These calculated values have been blurred a little, so none is exact

zinc oxide (ZnO), S_O-N_O; approximate HSE (remark: N_O–S_O can rearrange into a lower defect); transition level below conduction band (+1/0) 1.41 eV
gallium nitride (GaN), S_N-Mn_Ga; approximate HSE; transition level below conduction band (+1/0) 2.44 eV
hafnon (HfSiO4), La_Hf-F_O; approximate HSE (remark: the host may rearrange around F_O–La_Hf(-2)); transition level below conduction band (0/-2) 1.3 eV
cubic In2O3, Si_In-Al_In; approximate HSE (remark: the host may rearrange around Al_In–Si_In(+3)); transition level below conduction band (+3/+2) 2.42 eV